Surrogate-model predictions

| Crystal | Symmetry | System | Functional | Result |
|---|---|---|---|---|
| anatase TiO2 | I41/amd | F on O's site next to interstitial vanadium (V, which isn't a vacancy) | estimated HSE06 | E_bind (energy cost of separating the pair) for (F_O-vanadium_i)^{•} formed from F_O^{•} + vanadium_i^{×} 0 eV |
| 4H-carborundum | P63mc | carbon-site chlorine complexed with silicon-site aluminum (ClC–AlSi) | ML-HSE06 | E_bind (energy cost of separating the pair) for (Al_Si-Cl_C)′′ formed from Al_Si′ + Cl_C′ 0.58 eV |
| m-hafnium(IV) oxide | - | oxygen vacancy defect complexed with hafnium-site rhenium (VO–ReHf) | surrogate HSE06 | E_bind (energy cost of separating the pair) for (Re_Hf-v_O)′′′ formed from Re_Hf′′ + v_O′ 1.67 eV |
| C | Fd-3m | Cu on C's site next to interstitial Fe | surrogate HSE06 | E_bind (energy cost of separating the pair) for (Cu_C-Fe_i)^{×} formed from Cu_C′ + Fe_i^{•} 4.15 eV |
| alpha-quartz germanium(IV) oxide | P3121 | germanium-site sodium complexed with germanium-site lithium (NaGe–LiGe) | ML-HSE06 | E_bind (energy cost of separating the pair) for (Li_Ge-Na_Ge)′′ formed from Li_Ge′ + Na_Ge′ 2.25 eV |
| 2H-moly disulfide | - | sulfur-site oxygen complexed with molybdenum-site hafnium (OS–HfMo) | ML-estimated HSE06 | E_bind (energy cost of separating the pair) for Fermi energy at mid-gap 0.42 eV |
| α-quartz silicon(IV) oxide | - | interstitial fluorine atom complexed with a silicon vacancy defect (F_i–v_Si) | ML-HSE06 | E_bind (energy cost of separating the pair) for Fermi energy at the conduction band edge -1.56 eV |
| monoclinic gallium sesquioxide | - | gallium-site lanthanum complexed with gallium-site aluminum (LaGa–AlGa) | estimated HSE06 | E_bind (energy cost of separating the pair) for (Al_Ga-La_Ga)^{×} formed from Al_Ga^{×} + La_Ga^{×} 0.06 eV |
| hexagonal La2O3 | P-3m1 | Mg on La's site next to Zn on La's site | ML-estimated HSE06 | E_bind (energy cost of separating the pair) for neutral pair from neutral constituents 0.66 eV |
| HfZrO4 | Pc | Ga on Zr's site next to Si on Zr's site, an ordered alloy | ML-HSE06 | E_bind (energy cost of separating the pair) for (Ga_Zr-Si_Zr)′′′ formed from Ga_Zr′ + Si_Zr′′ 0.21 eV |
| cubic BAs | F-43m | Hf on B's site next to Se on As's site | surrogate HSE06 | E_bind (energy cost of separating the pair) for neutral pair from neutral constituents 1.18 eV |
| α-tin(II) oxide | - | interstitial beryllium atom complexed with oxygen-site carbon (Be_i–C_O) | surrogate HSE06 | E_bind (energy cost of separating the pair) for Fermi energy at the conduction band edge 0.5 eV |
| zircon-type ZrSiO4 | - | interstitial fluorine atom complexed with an interstitial copper atom (F_i–Cu_i) | ML-predicted HSE06 | E_bind (energy cost of separating the pair) for (Cu_i-F_i)′′ formed from Cu_i′ + F_i′ 0.13 eV |
| zinc-blende SiGe | F-43m | interstitial lithium atom complexed with silicon-site oxygen (Li_i–O_Si), modeled as an ordered alloy | surrogate HSE06 | E_bind (energy cost of separating the pair) for (O_Si-Li_i)^{•} formed from O_Si^{×} + Li_i^{•} 0.77 eV |
| diamond cubic elemental silicon | Fd-3m | interstitial oxygen atom complexed with an interstitial chlorine atom (O_i–Cl_i) | surrogate HSE06 | E_bind (energy cost of separating the pair) for Fermi energy at the conduction band edge 0.65 eV |
| alpha-aluminum(III) oxide | R-3c | oxygen-site nitrogen complexed with aluminum-site cadmium (NO–CdAl) | surrogate HSE06 | E_bind (energy cost of separating the pair) for Fermi energy at mid-gap -0.71 eV |
| indium gallium zinc oxide | P2/m | zinc-site niobium complexed with a gallium-on-zinc antisite (NbZn–GaZn), modeled as an ordered alloy | ML-HSE06 | E_bind (energy cost of separating the pair) for (Ga_Zn-Nb_Zn)^{••} formed from Ga_Zn^{•} + Nb_Zn^{•} -0.29 eV |
| wurtzite zinc monoxide | - | interstitial hydrogen atom complexed with oxygen-site carbon (H_i–C_O) | ML-HSE06 | E_bind (energy cost of separating the pair) for Fermi energy at the conduction band edge 1.47 eV |
| wurtzite GaN | P63mc | Sb on Ga's site next to Te on N's site | estimated HSE06 | E_bind (energy cost of separating the pair) for (Sb_Ga-Te_N)^{•••} formed from Sb_Ga^{••} + Te_N^{•} -1.24 eV |
| wurtzite AlN | P63mc | Sc on Al's site next to Sr on Al's site | ML-HSE06 | E_bind (energy cost of separating the pair) for Fermi energy at the conduction band edge 0 eV |
| rhombohedral perovskite lanthanum aluminium oxide | - | oxygen-site fluorine complexed with aluminum-site beryllium (FO–BeAl) | ML-estimated HSE06 | E_bind (energy cost of separating the pair) for neutral pair from neutral constituents 5.19 eV |
| cubic gallium monoarsenide | - | gallium-site titanium complexed with a gallium-on-arsenic antisite (TiGa–GaAs) | ML-HSE06 | E_bind (energy cost of separating the pair) for (Ga_As-Ti_Ga)′ formed from Ga_As′ + Ti_Ga^{×} 1.03 eV |
| beta-trisilicon tetranitride | - | silicon-site indium complexed with silicon-site germanium (InSi–GeSi) | ML-predicted HSE06 | E_bind (energy cost of separating the pair) for (Ge_Si-In_Si)′′′ formed from Ge_Si′′ + In_Si′ -0.72 eV |
| zinc-blende InP | F-43m | Mg on In's site next to interstitial F | surrogate HSE06 | E_bind (energy cost of separating the pair) for neutral pair from neutral constituents 1.22 eV |